# Estimates from a network trained on simulations for real and hypothetical materials (not first-principles results)

When triclinic BaLa$_{2}$Y$_{2}$O$_{7}$ [P1] is calculated with ML-r2SCAN meta-GGA, the optical permittivity ε$_{opt}$ is 4.14. When orthorhombic C$_{2}$H$_{6}$KN$_{4}$O$_{4}$Nb [Fdd2] is calculated with ML-r2SCAN and r2SCAN+rVV10, the optical permittivity ε$_{opt}$ is 2.90. When monoclinic Ca$_{3}$PbSn$_{4}$O$_{12}$ [Pm] is calculated with ML-r2SCAN meta-GGA, the optical dielectric constant calculated with r2SCAN is 4.36. We ran ML-HSE06 hybrid DFT on monoclinic Al$_{3}$Cd$_{3}$Ga$_{3}$Si$_{3}$Ge$_{2}$As$_{14}$ [Pc] and found that its optical permittivity ε$_{opt}$ is 10.9. When triclinic Ca$_{3}$MgGa$_{4}$Se$_{6}$O$_{4}$ [P-1] is calculated with ML-r2SCAN meta-GGA, the optical dielectric constant calculated with r2SCAN is 5.05. When hexagonal Ba$_{3}$InN$_{3}$ [P6$_{3}$/m] is calculated with ML-r2SCAN meta-GGA, the optical dielectric constant calculated with r2SCAN is 7.19. When tetragonal LiZnAs (lithium zinc arsenide) [P4/nmm] is calculated with ML-HSE06 hybrid DFT, the optical permittivity ε$_{opt}$ is 9.8. When orthorhombic ordered Sb$_{2}$Te$_{1.5}$S$_{1.5}$ [Pmc2$_{1}$] is calculated with ML-r2SCAN meta-GGA, the optical dielectric constant calculated with r2SCAN is 18.9.